| Compound | Symmetry | Method | Formation energy [eV/atom] |
|---|---|---|---|
| AsCa2CrFeMnO10 | P-1 | ML-r2SCAN meta-GGA | -2.27 |
| NbPd6V | P4/mmm | ML-r2SCAN meta-GGA | -0.35 |
| Li12Sm2Mn2RhO13 | I4/mmm | ML-r2SCAN+U | -2.31 |
| AlN3SnZn | P2_1 | ML-r2SCAN meta-GGA | -0.60 |
| ordered Sb2Te0.5S2.5 | P2/m | ML-r2SCAN+rVV10 | -0.20 |
| Cu3NiO6Tl4 | C2/m | ML-r2SCAN+U+rVV10 | -0.77 |
| Ru5ScZn9Zr6 | Immm | ML-r2SCAN meta-GGA | -0.42 |
| Ti6MoSb2 | P-62m | ML-r2SCAN meta-GGA | -0.36 |
| F2Si2Te5 | P-3m1 | ML-rev-vdW-DF2 | -0.67 |
| vanadium(III) fluoride | R-3c | ML-r2SCAN meta-GGA | -3.30 |
| CoGaGe2 | R-3m | ML-r2SCAN meta-GGA | 0.04 |
| Cu2FrNa3P2 | Pm | ML-r2SCAN+rVV10 | -0.41 |
| TaNb3Au4S8 | P-6m2 | ML-vdW-DF3-opt2 | -0.81 |
| RbYU6P4H4O32 | R-3m | ML-SCAN | -2.78 |
| GaIn4Ni17Si31Tm | Cmcm | ML-r2SCAN meta-GGA | -0.31 |
| CaAcZn2 | Fm-3m | ML-r2SCAN meta-GGA | -0.27 |
| KLaNa2O15Si6 | Imma | ML-r2SCAN meta-GGA | -3.01 |
| La4Ga12Ge | Im-3m | ML-r2SCAN meta-GGA | -0.54 |
| Cr4Mg5Ni | P2_1/m | ML-r2SCAN meta-GGA | 0.09 |
| Be2HgSe3 | Cc | ML-r2SCAN+rVV10 | -0.67 |
| Hf2TiO5 | Amm2 | ML-r2SCAN+U | -3.47 |
| Li5ZnTl | R3m | ML-r2SCAN meta-GGA | -0.17 |
| Ca2Pu3Hg4F24 | I4/mmm | ML-r2SCAN+U | -3.13 |
| Br2CsH4N | I4_1/amd | ML-r2SCAN meta-GGA | -0.94 |